To the reader: each result here is what a machine-learned model estimates the named functional would give, not a calculation or measurement. Some random noise has been added.

Q: What is the estimated HSE06 pairing energy (neutral pair from neutral constituents, isolated defects minus complex) for W on Ga's site next to interstitial vanadium in β-Ga2O3 (C2/m)? A: -0.07 eV.
Note that the estimated HSE06 binding energy for neutral defects (isolated defects minus complex) for the (Ruᵢ–V_La) defect complex in rhombohedral perovskite lanthanum aluminate is 7.05 eV.
What does estimated HSE06 give for the pair binding energy (energy of the isolated neutral defects minus that of the neutral pair) of ML MoSe<sub>2</sub> with one Ag atom adsorbed on the sheet sitting right next to substitutional Cr on the Mo site? about 1.15 eV.
Entry for barium at the indium position next to interstitial copper (Ba$_{In}$–Cu$_{i}$) in ZB InP: estimated HSE06 binding energy E$_{b}$ (positive = bound) for neutral pair from neutral constituents = 1.84 eV.
For the La(Ca)–Cᵢ complex in cubic calcium fluoride, the binding energy (positive if they attract) (between neutral defects) expected from estimated HSE06 is about 4.34 eV.
The estimated HSE06 binding energy (separated minus paired, all defects neutral) for the first-neighbour pair formed by one Pd atom adsorbed on the sheet and Ca occupying one W site in ML WS<sub>2</sub> is 2.2 eV.
Applied to a defect pair of substitutional Te on the O site and a Zr interstitial in cubic scandium oxide, estimated HSE06 gives the binding energy of the complex for neutral pair from neutral constituents (energy released on pairing) as about 1.1 eV.
For the binding energy (positive if they attract) (between neutral defects) for a Fe–Pt defect pair (Fe_Zn–Pt_i) in zinc monoxide, the estimated HSE06 value is 1.6 eV.
Property: pair binding energy (neutral pair from neutral constituents, > 0 is attractive); system: a nearest-neighbor Au_Mo–Cu_i pair in 2H-moly disulfide; estimated HSE06 value: 1.4 eV.
[estimated HSE06] The binding energy (positive if they attract) (between neutral defects) for a nearest-neighbor Mn_{i}–Sc_{i} pair in cubic scandium oxide is about -0.24 eV.
For Mg_B-Sb_As in zinc-blende BAs, the pair binding energy (neutral pair from neutral constituents, isolated defects minus complex) expected from estimated HSE06 is 0.3 eV.
Density functional theory with estimated HSE06 puts the pair binding energy (energy cost of separating the pair) for neutral defects for the H–Au complex (H$_{\mathrm{i}}$–Au$_{\mathrm{Ga}}$) in gallium antimonide at about 1.4 eV.
We consider the complex formed by Fe in an interstitial position and vanadium on the Be site in bromellite (BeO), for which the estimated HSE06 pairing energy (neutral pair from neutral constituents, energy released on pairing) is 0.9 eV.
For platinum at an interstitial site paired with tungsten at an interstitial site in antiferrodistortive SrTiO3, the estimated HSE06 binding energy E_b (neutral pair from neutral constituents, energy released on pairing) is 1.3 eV.
We report the estimated HSE06 pair binding energy (energy cost of separating the pair) for neutral defects for a Ba–Cd defect pair (Ba<sub>Zn</sub>–Cd<sub>Zn</sub>) in zinc-blende ZnSe as 0.72 eV.
